These calculated values have been blurred a little, so none is exact.

Method: approximate r2SCAN+rVV10 with HSE06 band edges; property: hole barrier; structure: Pm-3m VTc(111) on Pnma GeS(100) (remark: this method failed a lab check: a barrier's change between two metals on one substrate); value: 1.10 eV.
Result for crystalline TaTiN₂/ZrO₂, with 4.5 O/nm² at the interface (remark: a learned potential made the glass; doubtful), approximate r2SCAN with HSE06 band edges level, hole barrier: about 3.82 eV.
For the hole barrier of InGaAs₂(110) with a LaSi₂ overlayer (remark: this method failed a lab check: a barrier's change between two contacts on one III–V crystal; this method failed a lab check: a barrier's change between two nitrides or other such compounds on Si or Ge), approximate r2SCAN with HSE06 band edges yields about 0.9 eV.
Property: hole barrier; system: P63/mmc Ta2AlC(0001) on Ia-3 AgSbF6(110) (remark: this method failed a lab check: a barrier's change between two metals on one substrate); approximate r2SCAN+rVV10 with HSE06 band edges value: about 2.6 eV.
The approximate r2SCAN+rVV10 with HSE06 band edges number for the hole barrier of the PtTe₂–monolayer SnO interface (remark: this method failed a lab check: a barrier's change between two contacts, against spectra) is about 2.52 eV.
The approximate r2SCAN with hybrid band edges prediction for the hole barrier of Ga₀.₇Ti₀.₃O₁.₆₅ on top of GaN (remark: a learned potential made the glass) is 1.23 eV.
For 6H-SiC(0001̄) with a Ti₃SiC₂ overlayer (remark: this method failed its lab check), the approximate r2SCAN with HSE06 band edges hole barrier is 2.9 eV.
For reference, the approximate r2SCAN with HSE06 band edges hole barrier for AlGaN₂(0001̄) with a Pd₂Ga overlayer (remark: this method failed its lab check) is about 1.35 eV.
What does approximate r2SCAN+rVV10 with HSE06 band edges give for the hole barrier of Pm-3m ScAl3(100) on F-43m SiC(110) (remark: this method failed a lab check: a barrier's change between two metals on one substrate)? 1.9 eV.
Here the hole barrier for Si(001) with a Hf₅Si₃ overlayer, with interfacial As (remark: this method failed its lab check) is given by approximate r2SCAN with HSE06 band edges as 1.06 eV.
For Fm3̄m Ag(110) on I4̄2d MgGeAs₂(110) (remark: this method failed a lab check: a barrier's change between two metals on one substrate), we find the approximate r2SCAN+rVV10 with HSE06 band edges hole barrier to be 0.40 eV.
Modelling BAs(001) with a Cu overlayer (remark: this method failed a lab check: a barrier's change between two contacts on one III–V crystal; this method failed a lab check: a barrier's change between two nitrides or other such compounds on Si or Ge) with approximate r2SCAN with HSE06 band edges, one finds that the hole barrier is about -0.39 eV.
